Estimates, from a fitted model

Columns: ML-estimated band gap [eV]; ML-estimated Debye temperature [K]; ML-estimated compression modulus [GPa]
AgHoGeS4: 2.54 250 53
Tl2V3Ag3O12: 2.17 250 80
InAs0.45P0.55: 0.90 270 63
Sr2NbInSe6: 1.38 210 45
CsMgH3: 4.31 290 20
Ni0.952Zn0.048Se: 0.39 280 90
Sb2Se2.1O0.9 (Pnma): 1.37 190 30
Cu0.0413K0.5487Ga0.575Ge0.42S2: 2.86 240 25